A fitted model's guesses for real and hypothetical materials (not first-principles results).

According to ML-BEEF-vdW, on RPBE's structures, the (100) face of yttrium rhodium iridium boride YRhIr2B (P4/mmm) has an adsorption energy ΔE_H calculated with the BEEF-vdW functional of -0.79 eV. At the ML-DFT-r2SCAN level, Ca2LuSbO6 (C2/m) shows an electron band mass of 0.48 mₑ. According to ML-r2SCAN+U and HSE06, AsMnO3 (Pnma) has an optical dielectric constant of 4.10. According to ML-HSE06 with spin–orbit coupling, the AlxGa1−xAs (x = 0.3125)/ZnS1−xSex (x = 0.375) interface (substrate: GaAs(001)) (remark: this method failed a lab check) has a ΔEc (ZnS0.625Se0.375 relative to Al0.3125Ga0.6875As) of -0.13 eV.